Estimates for ideal, clean interfaces

* TaC (100) [Fm-3m]/ZrSiO4 (110) [I4_1/amd]: surrogate r²SCAN+rVV10 (remark: this method failed a lab check: work of separation) work of separation per unit area 1.08 J m⁻²
* VB (001) [Cmcm]/MoSe2 (0001) [P6_3/mmc]: surrogate r²SCAN+rVV10 (remark: this method failed a lab check: work of separation) work of separation per unit area 1.02 J m⁻²